Surrogate-model predictions

Task: estimate the estimated r2SCAN+rVV10 result for tetragonal CuAu(001) deposited on orthorhombic Mg2SiO4(100) (remark: this method failed a lab check: work of separation).
Answer: work of separation 1.3 J/m²

Task: estimate the estimated r2SCAN+rVV10 result for tetragonal TiAlN2(110) [rock salt (100)] deposited on hexagonal Ru(10-11).
Answer: work of separation 3.17 J/m²

Q: What does estimated r2SCAN+rVV10 give for tetragonal TaO2(100) deposited on rhombohedral CaCO3(10-11) (remark: this method failed a lab check: work of separation)?
A: The work of separation is 0.87 J/m².

Task: estimate the estimated r2SCAN+rVV10 result for hexagonal PdTe(0001) deposited on hexagonal Zr5Al3C(0001).
Answer: work of separation 3.64 J/m²